formula & space group & method & result \\
\hline
BaLaCuSnP$_{2}$Se$_{9}$ & C2, monoclinic & ML-r2SCAN+rVV10 and r2SCAN & maximum piezoelectric strain constant in shear 41 pC/N \\
Ba3MoH9 & Cc & ML-r2SCAN+U & transverse wave speed c$_{T}$ 2.12 km s⁻¹ \\
WNi$_{5}$Li$_{2}$ & I4/mmm, tetragonal & ML-r²SCAN & avg. Im ε$_{inter}$ for λ from 800 to 2500 nm 42.6 \\
Sr$_{6}$Ir$_{5}$O$_{15}$ & R32, rhombohedral & ML-r²SCAN & intensity of the strongest infrared line 3345 km/mol \\